Machine-learning estimates, not calculations

A nearest-neighbor pair of a vacant F site and substitutional P on the Ca sublattice in fluorite CaF2 was studied in ML-HSE06, where its binding energy (positive if they attract) (Fermi level at the conduction band's bottom) equals 1.34 eV.